Estimated by a model fitted to DFT

Calculations on an In(110) [I4/mmm]/CaTi$_{2}$O$_{4}$(021) [Cmcm] stack with ML-estimated r2SCAN+rVV10 yield a work of separation per unit area of 2 J m⁻².